Machine-learning estimates, not calculations

Task: estimate the ML-estimated HSE06 result for a complex of interstitial Cu and Ta occupying one Al site at nearest-neighbour separation in theta-Al2O3 in C2/m (remark: shallow levels aren't counted).
Answer: ε(+2/+1) above the valence band maximum 4.14 eV